# A fitted model's guesses for real and hypothetical materials (not simulated directly)

| Formula | Space group | Functional | Density of states at the Fermi level [per eV per atom] |
|---|---|---|---|
| SrNiAl₃ | Pnma, #62 | ML-DFT (r2SCAN) | 0.35 |